Output of a DFT surrogate for possibly hypothetical materials (not calculations).

We ran ML-r²SCAN on the (010) surface of Ra8Hf3Cu6Sb4PbO32 in P1 and found that its predicted E_g,surf is 0.61 eV.
When VFeMo3W3Se16 in P1 is calculated with ML-r²SCAN, the optical absorption per unit volume of a small spherical particle in water between 700 and 1350 nm is 1.92 μm²/μm³.
When GdBiAs2O8 in P2_1/m is calculated with ML-r²SCAN+SOC, the SOC-corrected r2SCAN band gap is 3.59 eV.
We ran ML-r²SCAN on ScCrAl2 in Pmma and found that its position of the lowest plasmon resonance is 15.5 eV.